Rough figures, taken from calculations and perturbed at random.

In this work, the top of the highest hop in which the guest moves for Ga migration by the vacancy mechanism in Ge (Fd-3m, diamond-cubic, on Ge's site, paired with a vacancy of Ge, charge -2, unpaired electrons: 1) (remark: The final single points moved r2SCAN's barrier by -0.14 eV, so it depends on the k-points, or on which electronic state a run finds; At the lowest form or the saddle a carrier is only weakly bound, and spreads over much of the supercell; The program warned of excitonic_instability at the lowest form or on the highest hop, so an electronic state may not be the lowest) at the approximate r2SCAN level is 0.10 eV.
Checked the approximate r2SCAN top of the highest hop in which the guest moves for vacancy-mediated Co diffusion on the Ta sublattice in tantalum nitride (P6̄m2, WC-type) and got about 1.37 eV.
Property: top of the highest hop in which the guest moves; system: vacancy-mediated Cl diffusion on the O sublattice in lanthanum aluminate (R3̄c, rhombohedral, triply positive) (remark: The guest and the vacancy have formal charges of one sign, so they may repel, and be kept together only by the definition); approximate r2SCAN value: about 0.80 eV.
For a system consisting of vacancy-mediated P diffusion on the Te sublattice in cadmium telluride (singly positive), the approximate HSE06 top of the highest hop in which the guest moves is 2.01 eV.
In this work, the top of the highest hop in which the guest moves for vacancy-mediated Ga diffusion on the Si sublattice in silicon (net charge 0, unpaired electrons: 1) at the approximate HSE06 level is about 0.50 eV.
For vacancy-mediated Y diffusion on the Al sublattice in aluminum nitride (triply negative), the top of the highest hop in which the guest moves at the approximate r2SCAN level of theory is 1.2 eV.
Approximate r2SCAN puts the top of the highest hop in which the guest moves for vacancy-mediated Ge diffusion on the Ta sublattice in tantalum (Im3̄m, bcc) at about 0.6 eV.
